Surrogate-model predictions

According to ML-r²SCAN+rVV10, a cobalt(II,III) oxide (110)/aluminum arsenide (110) junction has a W_sep of 1.95 J m⁻². At the ML-r²SCAN+rVV10 level, a titanium nitride (100)/Bi2Te2Se(0001) junction (remark: this method failed a lab check: work of separation) shows a W_sep of 0.57 J m⁻².